Predictions of a model fitted to DFT for possibly hypothetical materials (not first-principles results)

Formula	Space group	System	Functional	Remark	Result
Sc31PO48	R3	-	ML-DFT (r2SCAN)	-	shear modulus G 84 GPa
AuAgTi2	P4mm	(110) facet	ML-DFT (r2SCAN)	-	work function φ 4.38 eV
tetragonal ZrH2 (101)/β-Zr2N2S (0001)	-	-	ML-r2SCAN+rVV10 with HSE06 band edges	this method failed a lab check	Schottky barrier to the conduction band -0.17 eV
InZnAsS	P3m1	(11-20) facet	ML-r2SCAN+rVV10	-	IP 5.37 eV
zinc metal	I4/mmm	dilute-limit Ti incorporation	ML-DFT (r2SCAN)	-	enthalpy of solution from the pure element -0.39 eV
phosphorene monolayer in contact with TaN (100)	-	-	ML-r2SCAN+rVV10	-	ideal work of separation (unrelaxed) 2.99 J m⁻²
In2PtSr	Cmcm	(010) facet	ML-DFT (r2SCAN)	-	work function φ 2.59 eV
lanthanum(III) molybdate	Pba2	(100) facet	an ML model of the study of adsorption in HSE06+D4 (starting from r2SCAN's structures)	-	H adsorption energy (HSE06+D4) 0.48 eV
RuInO3	Pnma	single Ru ↔ In site swap, charge: 0	ML-DFT (r2SCAN)	-	close anti-site pair energy 1.52 eV
Ge5Se6	Fm-3m	(111) facet	ML-r2SCAN+rVV10	-	surface energy per unit area 0.26 J m⁻²
Sr5V6O18	C2/m	-	ML-DFT (r2SCAN)	-	shear modulus G 99 GPa
Sn12YK10	I-43m	-	ML-DFT (r2SCAN)	-	hole effective mass 2.65 m_e